ML estimates for known or invented materials (not first-principles results):

Task: estimate the ML-r2SCAN+rVV10 with HSE06 band edges result for a perovskite KMgH3(110)/rhombohedral RbNdO2(10-14) stack (remark: 4f levels left out).
Answer: VBO (KMgH3 − RbNdO2) -0.31 eV

Task: estimate the ML-r2SCAN+rVV10 with HSE06 band edges result for a cubic ZrO2(111)/cubic BaSnO3(110) stack.
Answer: VBO (ZrO2 − BaSnO3) 0.33 eV

Q: What does ML-r2SCAN+rVV10 with HSE06 band edges give for R-3m NaYS2(0001) on F-43m BP(110)?
A: The VBO (NaYS2 − BP) is 0.83 eV.

Task: estimate the ML-r2SCAN+rVV10 with HSE06 band edges result for F-43m BeS(110) on F-43m AlP(110).
Answer: VBO (BeS − AlP) -1.05 eV

Task: estimate the ML-r2SCAN+rVV10 with HSE06 band edges result for a zircon-type CaCrO4(101)/zircon-type ZrSiO4(110) stack.
Answer: VBO (CaCrO4 − ZrSiO4) 0.04 eV

Task: estimate the ML-r2SCAN+rVV10 with HSE06 band edges result for a rhombohedral Bi2Se3(0001)/orthorhombic As2SO6(001) stack.
Answer: VBO (Bi2Se3 − As2SO6) 1.99 eV

Task: estimate the ML-r2SCAN+rVV10 with HSE06 band edges result for I-4 Cu2ZnSnSe4(001) on F-43m InP(110).
Answer: VBO (Cu2ZnSnSe4 − InP) 0.35 eV

Q: What does ML-r2SCAN+rVV10 with HSE06 band edges give for a monoclinic Cu2SiS3(010)/rhombohedral Al4C3(0001) stack?
A: The VBO (Cu2SiS3 − Al4C3) is -0.34 eV.

Task: estimate the ML-r2SCAN+rVV10 with HSE06 band edges result for a tetragonal MgSiAs2(100)/cubic ZnSe(110) stack.
Answer: VBO (MgSiAs2 − ZnSe) 0.76 eV

Q: What does ML-r2SCAN+rVV10 with HSE06 band edges give for I-42d CdSiAs2(101) on Fddd Sc2S3(001)?
A: The VBO (CdSiAs2 − Sc2S3) is 1.05 eV.

Q: What does ML-r2SCAN+rVV10 with HSE06 band edges give for F-43m ZnSe(110) on P-3m1 La2O2S(0001)?
A: The VBO (ZnSe − La2O2S) is 0.86 eV.

Q: What does ML-r2SCAN+rVV10 with HSE06 band edges give for a triclinic In4Sn3O12(001)/α-BaCu2S2(001) stack?
A: The VBO (In4Sn3O12 − BaCu2S2) is -2.65 eV.